Formula, Space group, Functional, Elastic stiffness constant C12 [GPa]
CaPd2Pb, Fm-3m, ML-r²SCAN, 76
K4Ti4OI12, Cm, ML-r2SCAN+U, 8
La2Ir3CuAl4, P-4m2, ML-r²SCAN, 96
Mg3Ga8, C2/m, ML-r²SCAN, 47
Na3Li6Mg4Fe2O18, C2, ML-r2SCAN+U, 58
Y3Ge4, Cmcm, ML-r²SCAN, 47
Ge18H42S4Se4, P-1, ML-r2SCAN+rVV10, 5
Ca2PtSi3, P6/mmm, ML-r²SCAN, 48
Y4PdZn2Li, R-3m, ML-r²SCAN, 42
TaIrZn, Imm2, ML-r²SCAN, 199
SrSc2ZnNi, Pm-3m, ML-r²SCAN, 33
YTlSe3, R3m, ML-r2SCAN+rVV10, 27
WMo4Ga5, P4/mmm, ML-r²SCAN, 152
Al9ZnIn9Pt4Au, P4/mmm, ML-r²SCAN, 63
Ti(CH3SF)2(HCS2)3, C2, ML-r²SCAN, 8
Sr2Sc7SnAs7Au10, P-6m2, ML-r2SCAN+rVV10, 85
SrBiAsS, R3m, ML-r2SCAN+rVV10 and r2SCAN, 30
HfTi12Al5Zn5W, R3m, ML-r²SCAN, 84
Y2Pt3Sn2, P4/mmm, ML-r²SCAN, 92
TlInO3, Pnma, ML-r2SCAN+U, 129
LaMgRe2In, I-4m2, ML-r²SCAN, 86
K6Ba9Sc10Cr10As10O25, P-3m1, ML-r²SCAN, 54
Sc2Hf3TaC6, P-6m2, ML-r²SCAN, 120
HfV2Sb2S4, Pc, ML-r2SCAN+rVV10, 25
Nb7Pt, I4/mmm, ML-r²SCAN, 155
Au4Cd3Si, I4/mmm, ML-r2SCAN+rVV10, 87
Tl2GeMoO8, Pbca, ML-r²SCAN, 110
Ca2Mg2Co5Ni5P4, P4/nmm, ML-r²SCAN, 69
MgAgAs2, Cmcm, ML-r2SCAN+rVV10, 55
CuTm2O4, Pmmn, ML-r²SCAN, 99
LaYNi2, Amm2, ML-r²SCAN, 54
DyMgAg4Ni2, R-3m, ML-r²SCAN, 82